Surrogate-model predictions

| compound | functional | remark | work of separation [J/m^2] |
|---|---|---|---|
| Nb₂Se (100) [C2/m]/NaF (100) [Fm-3m] junction | estimated r²SCAN+rVV10 | this method failed a lab check: work of separation | 0.5 |
| CaBr₂ (110) [Pnnm]/RbNdSe₂ (10-14) [R-3m] junction | estimated r²SCAN+rVV10 | - | 0.5 |
| Zn (0001)/MoSi₂ (001) interface | estimated r²SCAN+rVV10 | this method has passed no lab check, and failed one on pairs that react | 1.9 |
| NiGe (001) [Pnma]/RbSmSe₂ (10-11) [R-3m] junction | estimated r²SCAN+rVV10 | this method failed a lab check: work of separation | 0.6 |
| Fe (110)/diamond-type C (111) interface | estimated r²SCAN+rVV10 | this method failed its lab check | 2.5 |
| LaTe (100) [Fm-3m]/KAs (001) [P2₁2₁2₁] junction | estimated r²SCAN+rVV10 | this method failed a lab check: work of separation | 0.4 |
| Pt₂Ge₃ (100) [Pnma]/BAs (110) [F-43m] junction | estimated r²SCAN+rVV10 | this method failed a lab check: work of separation | 1.8 |
| YSb (100) [Fm-3m]/ZrS₃ (001) [P2₁/m] junction | estimated r²SCAN+rVV10 | this method failed a lab check: work of separation | 0.4 |
| NbIr (100) [P4/mmm]/Sr₂Ru₃O₁₀ (10-1) [C2/m] junction | estimated r²SCAN+rVV10 | - | 5.5 |
| Fm-3m Cu(100) on Ibam SiSe2(110) | estimated r²SCAN+rVV10 | this method failed a lab check: work of separation | 0.6 |
| LuMg (111) [Pm-3m]/Ru (0001) [P6₃/mmc] junction | estimated r²SCAN+rVV10 | - | 3.7 |
| Pt₂Ge (10-10) [P-62m]/Mg (10-10) [P6₃/mmc] junction | estimated r²SCAN+rVV10 | - | 2.9 |
| Os (0001)/KTaO₃ (110) interface | estimated r²SCAN+rVV10 | this method failed a lab check: a work of adhesion's change between two substrates | 1 |
| CrB (010) [Cmcm]/BaTiO₃ (010) [Amm2] junction | estimated r²SCAN+rVV10 | this method failed a lab check: work of separation | 1.6 |
| CoPt (101) [P4/mmm]/B₆O (0001) [R-3m] junction | estimated r²SCAN+rVV10 | this method failed a lab check: work of separation | 3.7 |
| IrGe₄ (0001) [P3₁21]/Ni₃Sn₄ (100) [C2/m] junction | estimated r²SCAN+rVV10 | - | 2.6 |
| TaGe₂ (10-10) [P6₂22]/Co₂MnGa (110) [Fm-3m] junction | estimated r²SCAN+rVV10 | - | 3.3 |
| Mg (0001)/LaAlO₃ (11−20) interface | estimated r²SCAN+rVV10 | this method failed a lab check: a work of adhesion's change between two substrates | 0.9 |
| MoP₂ (010) [Cmc2₁]/Fe₂B (101) [I4/mcm] junction | estimated r²SCAN+rVV10 | - | 3 |
| V₂GaC (0001) [P6₃/mmc]/YH₂ (111) [Fm-3m] junction | estimated r²SCAN+rVV10 | - | 2.6 |
| RbAgO (101) [I4/mmm]/SnNb₂O₆ (100) [C2/c] junction | estimated r²SCAN+rVV10 | - | 0.8 |
| Im-3m Nb(110) on Cmc21 WP2(111) | estimated r²SCAN+rVV10 | - | 4.1 |
| HfH₂ (101) [I4/mmm]/Nb₃S₄ (10-10) [P6₃/m] junction | estimated r²SCAN+rVV10 | - | 1.5 |
| CoPt (100) [P4/mmm]/LiF (100) [Fm-3m] junction | estimated r²SCAN+rVV10 | this method failed a lab check: work of separation | 0.8 |
| Cu(001) on KCl(001) (rock salt structure) | estimated r²SCAN+rVV10 | this method failed a lab check: a work of adhesion's change between two substrates | 0.4 |
| ZnS (100) [F-43m]/GaN (10-10) [P6₃mc] junction | estimated r²SCAN+rVV10 | - | 1.2 |
| Pt₃Ge₂ (101) [Pnma]/La₃TaO₇ (110) [Cmcm] junction | estimated r²SCAN+rVV10 | this method failed a lab check: work of separation | 1.3 |
| HfSi₂ (010) [Cmcm]/La₂O₃ (01-11) [P-3m1] junction | estimated r²SCAN+rVV10 | this method failed a lab check: work of separation | 2 |
| Cu(111) on NbN(110) (rock salt structure) | estimated r²SCAN+rVV10 | this method has passed no lab check, and failed one on pairs that react | 2.9 |
| TiAlN₂ (001) [P4/mmm] [rock salt (100)]/HoRh (100) [Pm-3m] junction | estimated r²SCAN+rVV10 | - | 3.3 |
| YAlO₃ (110) [Pnma]/ZnS (110) [F-43m] junction | estimated r²SCAN+rVV10 | - | 0.8 |
| PbZrO₃ (001) [Pbam]/SrHBr (001) [P4/nmm] junction | estimated r²SCAN+rVV10 | - | 0.5 |